A fitted model's guesses for possibly hypothetical materials.

compound, space group, system, theory, defect formation energy [eV]
As₅LaW₂, #4, "neutral tungsten monovacancy (V_W), W-rich growth conditions", ML-r2SCAN, 2.21
HfN₂Zn, #33, "neutral hafnium monovacancy (V_Hf), Hf-rich growth conditions", ML-r2SCAN, 10.76